# Learned estimates of DFT results for real and hypothetical materials

At the ML-DFT (r2SCAN) level, ZrNF in Pc shows a ΔEf of -2.79 eV atom⁻¹.
According to ML-DFT (r2SCAN), Sc8NiCu2 in C2/m has a ΔEf of -0.16 eV atom⁻¹.